A fitted model's guesses for known or invented materials:

ML-HSE06 hybrid DFT run on RbScVBr6 in P-31c finished: predicted E_gap = 3.37 eV
ML-HSE06 hybrid DFT run on Sn9B3Pb3C in Pnma finished: predicted E_gap = 0.00 eV
ML-HSE06 hybrid DFT run on Sr2NiGe in R3m finished: predicted E_gap = 0.00 eV
ML-G0W0 with spin-orbit coupling run on rhombohedral RbCuMnS2 in R3c finished: predicted E_gap = 2.88 eV